Estimated by a model fitted to DFT

We ran ML-r2SCAN+rVV10 on tetragonal ZnSb2O6(100) covered by tetragonal Ba2PbO4(001) and found that its work of separation is 0.7 J/m^2.

We ran ML-r2SCAN+rVV10 on cubic Co2FeAl(110) covered by tetragonal MoSi2(001) and found that its work of separation is 3.9 J/m^2.

We ran ML-r2SCAN+rVV10 on cubic Rb2Se(110) covered by cubic Mg2Ge(110) and found that its work of separation is 0.7 J/m^2.

We ran ML-r2SCAN+rVV10 on Pm-3m YPt3(110) on P63/mmc Os(0001) and found that its work of separation is 4.5 J/m^2.

When Ta(110) on Sn-ended CaSnO3(010) (orthorhombic perovskite structure) is calculated with ML-r2SCAN+rVV10 (remark: this method failed a lab check: a work of adhesion's change between two substrates), the work of separation is 4 J/m^2.

We ran ML-r2SCAN+rVV10 on trigonal La2O2Se(0001) covered by cubic LaMg2(111) (remark: this method failed a lab check: work of separation) and found that its work of separation is 0.9 J/m^2.

We ran ML-r2SCAN+rVV10 on rhombohedral RbTbSe2(10-11) covered by cubic Ni3Si(110) (remark: this method failed a lab check: work of separation) and found that its work of separation is 1.3 J/m^2.

We ran ML-r2SCAN+rVV10 on Fm-3m K2S(111) on R-3c NaNO3(0001) and found that its work of separation is 0.3 J/m^2.

When I41md NbP(103) on I41md TaP(001) is calculated with ML-r2SCAN+rVV10, the work of separation is 4.3 J/m^2.

We ran ML-r2SCAN+rVV10 on Fm-3m TaC(100) on Imma Ca3GeO(110) (remark: this method failed a lab check: work of separation) and found that its work of separation is 1.4 J/m^2.

When P4/mmm NbIr(101) on R-3c AlF3(0001) is calculated with ML-r2SCAN+rVV10 (remark: this method failed a lab check: work of separation), the work of separation is 1.4 J/m^2.

We ran ML-r2SCAN+rVV10 on monoclinic CuAl(11-2) covered by cubic ErSb(100) and found that its work of separation is 1.5 J/m^2.

We ran ML-r2SCAN+rVV10 on rhombohedral RbTmS2(0001) covered by monoclinic PbTi3O7(001) and found that its work of separation is 0.7 J/m^2.

When hexagonal CdSe(10-10) covered by hexagonal NbAu2(10-11) is calculated with ML-r2SCAN+rVV10 (remark: this method failed a lab check: work of separation), the work of separation is 1.3 J/m^2.

When trigonal Ta2N(11-2-1) covered by hexagonal SrPd5(0001) is calculated with ML-r2SCAN+rVV10, the work of separation is 4.2 J/m^2.

We ran ML-r2SCAN+rVV10 on F-43m GaP(111)A on P-3m1 CaMg2Sb2(0001) and found that its work of separation is 1.1 J/m^2.